CsAgMoP2S7 (R3m), (11-20) surface by ML-r2SCAN+rVV10 => E_vac − E_VBM 5.20 eV
orthorhombic Cd2SiO4 (cadmium orthosilicate) (Pbam, orthorhombic), (111) facet by ML-r2SCAN => E_vac − E_VBM 5.75 eV
CsAg2VS4 (I-42m), (101) surface by ML-r2SCAN => E_vac − E_VBM 4.47 eV
ZnLa2S4 (R-3m), (0001) surface by ML-r2SCAN+rVV10 => E_vac − E_VBM 6.81 eV
Sr2OCl2 (Ibam), (100) surface by ML-PBEsol => E_vac − E_VBM 5.22 eV
tetragonal Zn2K2RbF7(101) surface (I4/mmm, tetragonal) by ML-r2SCAN => E_vac − E_VBM 6.03 eV
tetragonal Bi2InNa3(001) surface (I-42d, tetragonal) by ML-r2SCAN+rVV10 => E_vac − E_VBM 3.39 eV
monoclinic Ga2GdK2Br10F(10-1) surface (P2_1/m, monoclinic) by ML-r2SCAN+rVV10 => E_vac − E_VBM 7.18 eV